Output of a DFT surrogate for possibly hypothetical materials:

At the ML-r2SCAN meta-GGA level, La6ScZn2 in C2/m shows an interband ε2 (3 eV) of 9. At the ML-r2SCAN meta-GGA level, tetragonal LaRh2Al2 in I4/mmm, #139 shows an interband ε2 (3 eV) of 12. At the ML-r2SCAN meta-GGA level, orthorhombic BaZr14Sc7Ru14Rh3 in Pmma, #51 shows an interband ε2 (3 eV) of 18. According to ML-r2SCAN meta-GGA, tetragonal Ag6NiAl in P4/mmm, #123 has an interband ε2 (3 eV) of 6.3. According to ML-r2SCAN meta-GGA, triclinic Hf2RhPt5 in P-1, #2 has an interband ε2 (3 eV) of 22. According to ML-r2SCAN meta-GGA, orthorhombic Sn2AgV3 in Fmmm, #69 has an interband ε2 (3 eV) of 19. At the ML-r2SCAN+rVV10 level, tetragonal La2ScP4 in P-4m2, #115 shows an interband ε2 (3 eV) of 11. At the ML-r2SCAN meta-GGA level, tetragonal Ir2MnAl in P4/mmm, #123 shows an interband ε2 (3 eV) of 17. According to ML-r2SCAN meta-GGA, Si3Al2Zn2 in Cmmm has an interband ε2 (3 eV) of 22. According to ML-r2SCAN meta-GGA, orthorhombic NbAuGaAl in Pmmm, #47 has an interband ε2 (3 eV) of 15. At the ML-r2SCAN meta-GGA level, orthorhombic LaZn2Sb2 in Cmcm, #63 shows an interband ε2 (3 eV) of 20. According to ML-r2SCAN meta-GGA, orthorhombic ScLuZn2 in Cmcm, #63 has an interband ε2 (3 eV) of 12.